Approximate values: calculated results with some random noise added.

In this work, the energy of the highest saddle point for an impurity jump for migration of the Cl_Te–V_Te pair in zinc-blende ZnTe (F-43m, charge state +3) (remark: The guest and the vacancy have formal charges of one sign, so they may repel, and be kept together only by the definition; The lowest form's or the saddle's largest moves, in the smaller cell and then in HSE06, add up to over 0.8 Å, so HSE06's value is less sure) at the approximate hybrid DFT (HSE06) level is about 0.7 eV.
In the case of N migration by the vacancy mechanism in MoS2 (P63/mmc, bulk 2H, on S's site, paired with a vacancy of S, charge +1) (remark: In r2SCAN, at the highest saddle, a mostly empty level lies below the host's valence edge, so the defect may not quite hold this charge there), the energy of the highest saddle point for an impurity jump from approximate hybrid DFT (HSE06) is 3.8 eV.
Property: energy of the highest saddle point for an impurity jump; system: migration of the N_O–V_O pair in α-quartz GeO2 (P3121, charge state -1) (remark: At the highest saddle the closed shell isn't the lowest electronic state); approximate DFT (r2SCAN) value: about 3.00 eV.
If approximate DFT (r2SCAN) is used for migration of the Y_Ge–V_Ge pair in rutile GeO2 (P42/mnm, charge state -5) (remark: The guest and the vacancy have formal charges of one sign, so they may repel, and be kept together only by the definition), the resulting energy of the highest saddle point for an impurity jump is about 2.1 eV.
At the approximate hybrid DFT (HSE06) level, the energy of the highest saddle point for an impurity jump for migration of the Cl_O–V_O pair in θ-Al2O3 (C2/m, charge state +1) (remark: At the highest saddle the closed shell isn't the lowest electronic state) is 3.78 eV.
For O migration by the vacancy mechanism in WSe2 (P63/mmc, bulk 2H, on Se's site, paired with a vacancy of Se, charge 0), the energy of the highest saddle point for an impurity jump expected from approximate DFT (r2SCAN) is 3.24 eV.
We report the approximate hybrid DFT (HSE06) energy of the highest saddle point for an impurity jump for migration of the B_C–V_C pair in 4H-SiC (P63mc, charge state +1) as 4.27 eV.
Property: energy of the highest saddle point for an impurity jump; system: migration of the F_O–V_O pair in α-quartz GeO2 (P3121, charge state +3) (remark: The guest and the vacancy have formal charges of one sign, so they may repel, and be kept together only by the definition; In r2SCAN a form with the empty site further from the guest, or the host further rearranged, lies up to 0.2 eV below the lowest compact form); approximate hybrid DFT (HSE06) value: about 2.0 eV.
The energy of the highest saddle point for an impurity jump that approximate DFT (r2SCAN) assigns to migration of the In_Zr–V_Zr pair in rock-salt ZrN (Fm-3m) is about 2.26 eV.
The approximate DFT (r2SCAN) value of the energy of the highest saddle point for an impurity jump for migration of the Hf_Y–V_Y pair in rhombohedral YOF (R-3m, charge state -2) is 3.40 eV.
The approximate DFT (r2SCAN) energy of the highest saddle point for an impurity jump for migration of the Zn_Ga–V_Ga pair in wurtzite GaN (P63mc, charge state -4) (remark: The guest and the vacancy have formal charges of one sign, so they may repel, and be kept together only by the definition) is about 2.23 eV.
Density functional theory with approximate DFT (r2SCAN) puts the energy of the highest saddle point for an impurity jump for migration of the B_Si–V_Si pair in 3C-SiC (F-43m, charge state 0, unpaired electrons: 1) at 6.40 eV.
Turning to migration of the La_Y–V_Y pair in rhombohedral YOF (R-3m, charge state -3), the approximate hybrid DFT (HSE06) energy of the highest saddle point for an impurity jump amounts to about 2.8 eV.
In the case of migration of the Cr_Ti–V_Ti pair in rock-salt TiN (Fm-3m) (remark: The lowest form has the vacancy as far from the guest as the definition allows, so they may repel, and be kept together only by the definition), the energy of the highest saddle point for an impurity jump from approximate DFT (r2SCAN) is 2.70 eV.
For the energy of the highest saddle point for an impurity jump for migration of the Ru_Co–V_Co pair in fluorite-type CoSi2 (Fm-3m), the approximate DFT (r2SCAN) value is 2.3 eV.
Within approximate hybrid DFT (HSE06), the energy of the highest saddle point for an impurity jump for migration of the Ca_Zn–V_Zn pair in zinc-blende ZnSe (F-43m, charge state -2) (remark: The r2SCAN search in 128 sites also met a path whose top is at only about 1.3 eV) comes to about 0.58 eV.
Applied to B migration by the vacancy mechanism in AlN (P63mc, wurtzite, on Al's site, paired with a vacancy of Al, charge -3), approximate hybrid DFT (HSE06) gives the energy of the highest saddle point for an impurity jump as about 1.42 eV.
Method: approximate DFT (r2SCAN); property: energy of the highest saddle point for an impurity jump; structure: Ge migration by the vacancy mechanism in Al2O3 (C2/m, θ-phase, on Al's site, paired with a vacancy of Al, charge -2); value: 2.88 eV.
